compound  method  remark  mass density [g/cm3]
a-Ge₂₂Sb₂₀Te₃₁Se₂₇  ML-r2SCAN+rVV10  a learned potential made the glass  5.28
amorphous Ni53Si47  ML-DFT-r2SCAN  a learned potential made the glass  6.31
amorphous Al73La14B13 oxide  ML-r2SCAN+rVV10  a learned potential made the glass  3.63
a-Ge₉S₉₁  ML-r2SCAN+rVV10  a learned potential made the glass  2.19